Estimated by a model fitted to DFT

Task: estimate the ML-r²SCAN+rVV10 result for a Pmmn RuB2(001)/F-43m ZnTe(110) stack (remark: this method failed a lab check: work of separation).
Answer: work of separation per unit area 1.56 J m⁻²

Task: estimate the ML-r²SCAN+rVV10 result for a Fm-3m HfN(100)/Im-3m Na(110) stack.
Answer: work of separation per unit area 0.63 J m⁻²

Q: What does ML-r²SCAN+rVV10 give for a P6/mmm TaB2(10-11)/R-3m KLaO2(0001) stack (remark: this method failed a lab check: work of separation)?
A: The work of separation per unit area is 0.45 J m⁻².

Q: What does ML-r²SCAN+rVV10 give for a Fd-3m MgAl2O4(100)/Fm-3m MgS(100) stack?
A: The work of separation per unit area is 1.3 J m⁻².